Approximate values from a learned model

We ran an ML model of the study of adsorption in HSE06+D4 (starting from r2SCAN's structures) on the (101) surface plane of AuSb2As (No. 99) and found that its adsorption energy ΔE_H calculated with HSE06+D4 is -0.04 eV.

We ran ML-r²SCAN on the (001) surface plane of Cu8Au (No. 139) and found that its r2SCAN-calculated adsorption energy E_ads for NH3 is -0.63 eV.

We ran an ML model of the study of adsorption in HSE06 (starting from r2SCAN's structures) on the (110) surface plane of Sc3N (No. 86) and found that its HSE06 ΔE_ads(S) is -3.85 eV.

We ran ML-r²SCAN on the (0001) surface of Ga3Se4 (P-3m1) and found that its E_ads(H) from r2SCAN is 1.40 eV.

When the (01-1) surface of Y3TiO6 (P-1) is calculated with ML-r²SCAN, the r2SCAN-calculated adsorption energy E_ads for CO is -1.05 eV.

We ran an ML model of the study of adsorption in HSE06 (starting from r2SCAN+rVV10's structures) on the (11-1) surface plane of Hf2Zr7Ni5N5 (No. 1) and found that its CO adsorption energy (HSE06) is -2.56 eV.

When the (0001) surface plane of Ta2OC (No. 194) is calculated with an ML model of the study of adsorption in HSE06 (starting from r2SCAN's structures), the OH adsorption energy (HSE06) is -1.72 eV.

When the (0001) surface plane of Ca3Si8H (No. 166) is calculated with an ML model of the study of adsorption in HSE06 (starting from r2SCAN's structures), the OH adsorption energy (HSE06) is -1.04 eV.

When the (10-10) surface of LaCo2Si3 (P6/mmm) is calculated with ML-RPBE, the RPBE ΔE_ads(*C) is 2.27 eV.

We ran ML-RPBE on the (001) surface plane of Sb3O4 (No. 12) and found that its RPBE ΔE_ads(*H) is 0.53 eV.

When the (11-20) surface plane of NiMnO3 (No. 148) is calculated with ML-RPBE, the RPBE ΔE_ads(*O) is 1.94 eV.

We ran an ML model of the study of adsorption in HSE06+D4 (starting from r2SCAN's structures) on the (100) surface plane of Mg2Ti3O8 (No. 12) and found that its adsorption energy ΔE_O calculated with HSE06+D4 is 3.61 eV.